Estimates for ideal, clean interfaces

L10 MnPt(001)/cubic Si(100)
functional: ML-r²SCAN+rVV10
remark: this method failed a lab check: work of separation
work of separation: 4.14 J/m²

hexagonal AlB2(10-12)/cubic AuZn(110)
functional: ML-r²SCAN+rVV10
work of separation: 2.03 J/m²